In0.5Al0.125Ga0.375As/InAlAs (In content 25%) heterostructure on a (001) GaAs substrate
functional: ML-HSE06+SOC
remark: this method failed a lab check
conduction band offset (second layer relative to the first layer): 0.5 eV